Estimated by a model fitted to DFT

Compound, System, Method, Result
α-Al₂O₃, pair made of substitutional Fe on the Al site and an Al vacancy (Fe_Al–V_Al), ML-estimated hybrid DFT (HSE06), binding energy (positive if they attract) (Fe_Al(0) + v_Al(0) → Fe_Al–v_Al(0)) 1.02 eV
ferroelectric orthorhombic HfO₂, pair made of substitutional Sc on the Hf site and a N interstitial defect (Sc_Hf–Nᵢ), ML-hybrid DFT (HSE06), binding energy (positive if they attract) (Sc_Hf(-1) + N_i(0) → Sc_Hf–N_i(-1)) 0.15 eV